Predictions of a model fitted to DFT (not calculations):

compound, functional, remark, work of separation [J/m²]
Ba(110) on ZnF2(100) (rutile structure), ML-r2SCAN+rVV10, this method failed a lab check, 1.96
Cd(0001) on O-ended PdCoO2(0001) (delafossite structure), ML-r2SCAN+rVV10, this method failed a lab check, 2.20
Cu (001) coating on LaGaO3 (010) (orthorhombic perovskite type), ML-r2SCAN+rVV10, this method failed a lab check, 2.05
CuAu (101) coating on Ca-terminated CaTiO3 (010) (orthorhombic perovskite type), ML-r2SCAN+rVV10, this method failed a lab check, 0.89